Estimated by a model fitted to DFT

ML-HSE06 predicts that B occupying one Al site adjacent to Fe at a site normally held by Al in wurtzite AlN has an energy lowering upon pairing, B_Al(0) + Fe_Al(0) → B_Al–Fe_Al(0) of 0.15 eV.
surrogate HSE06 predicts that a nearest-neighbor pair of a Li interstitial and a vacant Si site in 4H-SiC has an energy gain upon v_Si(0) + Li_i(+1) → v_Si–Li_i(+1) of 1.35 eV.